# Estimates from a network trained on simulations

tetragonal Al<sub>6</sub>As<sub>16</sub>Ge<sub>5</sub>Hg<sub>5</sub> in P-4, #81 / ML-r²SCAN / ion-clamped dielectric constant (r²SCAN): 13.5
silicon-tellurium glass (13 at.% Si and 87 at.% Te) / an ML model of a learned potential / ρ<sub>mass</sub>: 5.24 g cm⁻³
orthorhombic AlAs<sub>2</sub>Ga<sub>3</sub>Se<sub>3</sub> in Imma, #74 / ML-r2SCAN and r2SCAN+rVV10 / high-frequency dielectric constant ε<sub>∞</sub>: 8.4
amorphous Zr41Ag21S38 / ML-r²SCAN (remark: a learned potential made the glass) / total dielectric constant (electronic + ionic): 21.2